# Values estimated by a neural network for real and hypothetical materials (not calculations)

Calculations on Ra2MnAu2O8(OH) (space group P2_1/m) with ML-r2SCAN+U and HSE06 yield a total infrared intensity of 7946 km/mol. Calculations on BaSiV2O8 (space group C2/m) with ML-DFT (r2SCAN) yield a total infrared intensity of 12067 km/mol. With ML-r2SCAN+U and HSE06, we obtain for Y3IrO7 (space group C222_1) a total infrared intensity of 11770 km/mol. With ML-DFT (r2SCAN), we obtain for CeTi7O16 (space group P1) a total infrared intensity of 46410 km/mol. Calculations on Al4TiO8 (space group C2/m) with ML-DFT (r2SCAN) yield a total infrared intensity of 13508 km/mol. Calculations on BaAu2(SO4)4 (space group Fddd) with ML-DFT (r2SCAN) yield a total infrared intensity of 14916 km/mol. With ML-DFT (r2SCAN), we obtain for Ba2ZrO4 (space group I4/mmm) a total infrared intensity of 7713 km/mol. Calculations on RbGa3 (space group I-4m2) with ML-DFT (r2SCAN) yield a total infrared intensity of 337 km/mol. With ML-r2SCAN+rVV10 and r2SCAN, we obtain for Ba6TaBi2O6 (space group R32) a total infrared intensity of 10264 km/mol. Calculations on Ag3CuS2 (space group P1) with ML-r2SCAN+rVV10 and r2SCAN yield a total infrared intensity of 651 km/mol. With ML-DFT (r2SCAN), we obtain for Pd2Sc2O7 (space group Fd-3m) a total infrared intensity of 8680 km/mol. Calculations on RbMnO4 (space group Pnma) with ML-DFT (r2SCAN) yield a total infrared intensity of 1409 km/mol. With ML-r2SCAN+U and HSE06, we obtain for CeCo3Ge3H3O12 (space group Pm-3m) a total infrared intensity of 19699 km/mol. Calculations on Lu2Zr2PbO10 (space group C2/m) with ML-DFT (r2SCAN) yield a total infrared intensity of 15111 km/mol. Calculations on Ag2NiSiS4 (space group Pc) with ML-r2SCAN and HSE06 yield a total infrared intensity of 2164 km/mol. Calculations on K3UCl6 (space group P2_1/c) with ML-r2SCAN+rVV10 and HSE06 yield a total infrared intensity of 1177 km/mol.